Q: What does ML-r²SCAN+rVV10 give for Ag$_{2}$BaS$_{2}$(0001) [P$\bar{3}$m1] on a strontium titanate (100) [Pm$\bar{3}$m] substrate (remark: this method failed a lab check)?
A: The work of separation is 0.8 J/m².

Q: What does ML-r²SCAN+rVV10 give for orthorhombic ThCa$_{2}$Te$_{6}$S$_{5}$ (Pnma)?
A: The bulk modulus is 36 GPa.